orthorhombic LaOS (201) on top of 4H SiC (11$\bar{2}$0); ML-r2SCAN+rVV10 with HSE06 band edges; ΔE$_{c}$ (LaOS relative to SiC): -0.22 eV
tetragonal SnO$_{2}$ (101) on top of cubic RbMnF$_{3}$ (100); ML-r2SCAN+rVV10 with HSE06 band edges; ΔE$_{c}$ (SnO$_{2}$ relative to RbMnF$_{3}$): -3.28 eV
Fm-3m MgO(100) on R-3m RbTbSe2(10-11); ML-r2SCAN+rVV10 with HSE06 band edges (remark: 4f levels left out); ΔE$_{c}$ (MgO relative to RbTbSe$_{2}$): 3.00 eV
monoclinic YNbO$_{4}$ (010) on top of tetragonal BiOBr (001); ML-r2SCAN+rVV10 with HSE06 band edges; ΔE$_{c}$ (YNbO$_{4}$ relative to BiOBr): 1.91 eV
α-BiNbO$_{4}$ (010) on top of orthorhombic K$_{2}$PtS$_{2}$ (011); ML-r2SCAN+rVV10 with HSE06 band edges; ΔE$_{c}$ (BiNbO$_{4}$ relative to K$_{2}$PtS$_{2}$): -0.16 eV
Fm-3m CaTe(100) on P4mm BaTiO3(110); ML-r2SCAN+rVV10 with HSE06 band edges; ΔE$_{c}$ (CaTe relative to BaTiO$_{3}$): 1.65 eV
orthorhombic SrV$_{2}$O$_{6}$ (100) on top of monoclinic BiVO$_{4}$ (11$\bar{1}$); ML-r2SCAN+rVV10 with HSE06 band edges; ΔE$_{c}$ (SrV$_{2}$O$_{6}$ relative to BiVO$_{4}$): -1.81 eV
tetragonal CdGeAs$_{2}$ (100) on top of cubic InAs (110); ML-r2SCAN+rVV10 with HSE06 band edges; ΔE$_{c}$ (CdGeAs$_{2}$ relative to InAs): 0.43 eV
orthorhombic Ca$_{3}$AsN (110) on top of cuprite Cu$_{2}$O (110); ML-r2SCAN+rVV10 with HSE06 band edges; ΔE$_{c}$ (Ca$_{3}$AsN relative to Cu$_{2}$O): 0.76 eV
rhombohedral Al$_{2}$O$_{3}$ (0001) on top of fluorite CaF$_{2}$ (110); ML-r2SCAN+rVV10 with HSE06 band edges; ΔE$_{c}$ (Al$_{2}$O$_{3}$ relative to CaF$_{2}$): 0.98 eV
4H SiC (11$\bar{2}$0) on top of hexagonal MoS$_{2}$ (0001); ML-r2SCAN+rVV10 with HSE06 band edges; ΔE$_{c}$ (SiC relative to MoS$_{2}$): 1.36 eV
cubic CeO$_{2}$ (110) on top of cubic Sc$_{4}$C$_{3}$ (100); ML-r2SCAN+rVV10 with HSE06 band edges; ΔE$_{c}$ (CeO$_{2}$ relative to Sc$_{4}$C$_{3}$): -0.40 eV
perovskite YScO$_{3}$ (001) on top of tetragonal SnO (001); ML-r2SCAN+rVV10 with HSE06 band edges; ΔE$_{c}$ (YScO$_{3}$ relative to SnO): 3.59 eV
monoclinic Ba$_{2}$ZnO$_{3}$ (001) on top of monoclinic Ga$_{2}$Se$_{3}$ (010); ML-r2SCAN+rVV10 with HSE06 band edges; ΔE$_{c}$ (Ba$_{2}$ZnO$_{3}$ relative to Ga$_{2}$Se$_{3}$): 1.09 eV
4H SiC (11$\bar{2}$0) on top of tetragonal Ba$_{2}$OTe (001); ML-r2SCAN+rVV10 with HSE06 band edges; ΔE$_{c}$ (SiC relative to Ba$_{2}$OTe): 0.64 eV
Fm-3m NaCl(110) on R-3m Ba3As2O8(0001); ML-r2SCAN+rVV10 with HSE06 band edges; ΔE$_{c}$ (NaCl relative to Ba$_{3}$As$_{2}$O$_{8}$): 0.21 eV
cubic RuSi (110) on top of tetragonal SnO$_{2}$ (100); ML-r2SCAN+rVV10 with HSE06 band edges; ΔE$_{c}$ (RuSi relative to SnO$_{2}$): 0.92 eV
cubic MgS (100) on top of tetragonal Cu$_{2}$HgGeS$_{4}$ (110); ML-r2SCAN+rVV10 with HSE06 band edges; ΔE$_{c}$ (MgS relative to Cu$_{2}$HgGeS$_{4}$): 1.97 eV
tetragonal ZnF$_{2}$ (110) on top of InSe (0001) (P6$_{3}$/mmc); ML-r2SCAN+rVV10 with HSE06 band edges; ΔE$_{c}$ (ZnF$_{2}$ relative to InSe): 0.57 eV
ferroelectric orthorhombic ZrO$_{2}$ (100) on top of orthorhombic Ca$_{2}$Ge (001); ML-r2SCAN+rVV10 with HSE06 band edges; ΔE$_{c}$ (ZrO$_{2}$ relative to Ca$_{2}$Ge): 0.13 eV
Fm-3m CaSe(100) on Pnma WO3(100); ML-r2SCAN+rVV10 with HSE06 band edges; ΔE$_{c}$ (CaSe relative to WO$_{3}$): 2.83 eV
rhombohedral RbNdS$_{2}$ (10$\bar{1}$4) on top of hexagonal SrAgP (10$\bar{1}$4); ML-r2SCAN+rVV10 with HSE06 band edges (remark: 4f levels left out); ΔE$_{c}$ (RbNdS$_{2}$ relative to SrAgP): -0.32 eV
cubic BAs (110) on top of rhombohedral GaBO$_{3}$ (10$\bar{1}$1), coincidence cell 2; ML-r2SCAN+rVV10 with HSE06 band edges; ΔE$_{c}$ (BAs relative to GaBO$_{3}$): -0.35 eV
Fm-3m CeO2(110) on F-43m SiGe(110); ML-r2SCAN+rVV10 with HSE06 band edges; ΔE$_{c}$ (CeO$_{2}$ relative to SiGe): -0.30 eV